Machine-learning estimates, not calculations

{"compound": "diamond cubic Si", "system": "vanadium at an interstitial site paired with a selenium substitutional", "method": "ML-predicted HSE", "E_b (isolated defects minus complex) for (Se_{Si}–vanadium_{i})^+2 formed from Se_{Si}^+1 + vanadium_{i}^+1 [eV]": 0.45}
{"compound": "zinc-blende GaSb", "space_group": "F-43m", "system": "La on Ga's site next to Sc on Ga's site", "method": "ML-estimated HSE", "E_b (isolated defects minus complex) for (La_{Ga}–Sc_{Ga})^0 formed from La_{Ga}^0 + Sc_{Ga}^0 [eV]": 0}
{"compound": "polar orthorhombic HfO2", "space_group": "Pca21, orthorhombic", "system": "carbon at an interstitial site paired with a niobium dopant on a hafnium site", "method": "ML-estimated HSE", "E_b (isolated defects minus complex) for (Nb_{Hf}–C_{i})^+1 formed from Nb_{Hf}^+1 + C_{i}^0 [eV]": 0.81}
{"compound": "corundum (Al2O3)", "system": "niobium dopant on an aluminum site paired with a lithium dopant on an aluminum site", "method": "ML-estimated HSE", "E_b (isolated defects minus complex) for (Li_{Al}–Nb_{Al})^-3 formed from Li_{Al}^-2 + Nb_{Al}^-1 [eV]": -0.63}
{"compound": "beta-Ga2O3", "space_group": "C2/m", "system": "Fe on Ga's site next to Mo on Ga's site", "method": "surrogate HSE", "E_b (isolated defects minus complex) for Fermi level at the host's own trapped hole's level [eV]": -0.44}
{"compound": "wurtzite GaN", "space_group": "P63mc, hexagonal", "system": "selenium dopant on a nitrogen site paired with a fluorine dopant on a nitrogen site", "method": "estimated HSE", "E_b (isolated defects minus complex) for Fermi level at the conduction band minimum [eV]": 0.71}
{"compound": "2H-WSe2", "space_group": "P63/mmc", "system": "Ti on W's site next to Ti on W's site", "method": "surrogate HSE", "E_b (isolated defects minus complex) for neutral pair from neutral constituents [eV]": 0.11}
{"compound": "α-Ge", "system": "lithium at an interstitial site paired with a phosphorus substitutional", "method": "ML-predicted HSE", "E_b (isolated defects minus complex) for (P_{Ge}–Li_{i})^0 formed from P_{Ge}^+1 + Li_{i}^+1 + 2 e⁻ [eV]": 0.02}
{"compound": "h-BN", "space_group": "P63/mmc, hexagonal", "system": "chromium at an interstitial site paired with a carbon dopant on a boron site", "method": "ML-predicted HSE", "E_b (isolated defects minus complex) for (C_{B}–Cr_{i})^+1 formed from C_{B}^0 + Cr_{i}^+1 [eV]": 1.36}
{"compound": "baddeleyite (ZrO2)", "system": "niobium dopant on a zirconium site paired with a chlorine dopant on an oxygen site", "method": "surrogate HSE", "E_b (isolated defects minus complex) for (Cl_{O}–Nb_{Zr})^+2 formed from Cl_{O}^+1 + Nb_{Zr}^+1 [eV]": -0.09}
{"compound": "ZB InP", "system": "fluorine dopant on a phosphorus site paired with an aluminum dopant on an indium site", "method": "ML-predicted HSE", "E_b (isolated defects minus complex) for (Al_{In}–F_{P})^0 formed from Al_{In}^0 + F_{P}^0 [eV]": 0.36}
{"compound": "alpha-quartz SiO2", "space_group": "P3221, trigonal", "system": "barium dopant on a silicon site paired with an aluminum dopant on a silicon site", "method": "estimated HSE", "E_b (isolated defects minus complex) for neutral pair from neutral constituents [eV]": 1.81}